Estimated by a model fitted to DFT

Compound, Theory, Remark, Work of separation [J/m²]
NbP(103)/Mg2Si(111) stack, ML-estimated r2SCAN+rVV10, this method failed a lab check: work of separation, 1.21
Pd2B(101)/cubic ZnS(110) stack, ML-estimated r2SCAN+rVV10, this method failed a lab check: work of separation, 1.08